{"formula": "SrSiO3", "sg": "P-1", "case": "Al on Si's site", "xc": "ML-hybrid DFT (HSE06)", "remark": "further charges may be stable", "E_CBM - E(0/−) [eV]": 5.05}
{"formula": "CrAgTe2", "sg": "#122", "case": "Ag-site vacancy (V_Ag)", "xc": "ML-r2SCAN+rVV10 with HSE06 band edges", "remark": "further charges may be stable", "E_CBM - E(0/−) [eV]": 0.95}
{"formula": "Ba2CdBiSb", "sg": "Cmc21", "case": "Pb on Bi's site", "xc": "ML-hybrid DFT (HSE06)", "remark": "further charges may be stable", "E_CBM - E(0/−) [eV]": 0.65}
{"formula": "Hf3Ge11Te12Se7O", "sg": "#1", "case": "Ge-site vacancy (V_Ge)", "xc": "ML-hybrid DFT (HSE06)", "remark": "further charges may be stable", "E_CBM - E(0/−) [eV]": 0.80}
{"formula": "MgO", "sg": "#186", "case": "Mg-site Fe (Fe_Mg)", "xc": "ML-hybrid DFT (HSE06)", "remark": "further charges may be stable", "E_CBM - E(0/−) [eV]": 0.01}
{"formula": "SrBPO5", "sg": "#154", "case": "O-site N (N_O)", "xc": "ML-hybrid DFT (HSE06)", "remark": "further charges may be stable", "E_CBM - E(0/−) [eV]": 5.29}
{"formula": "MoMgO4", "sg": "#12", "case": "Mo-site Nb (Nb_Mo)", "xc": "ML-hybrid DFT (HSE06)", "remark": "further charges may be stable", "E_CBM - E(0/−) [eV]": 3.59}
{"formula": "GeS", "sg": "#62", "case": "S-site P (P_S)", "xc": "ML-r2SCAN+rVV10 with HSE06 band edges", "remark": "further charges may be stable", "E_CBM - E(0/−) [eV]": 1.47}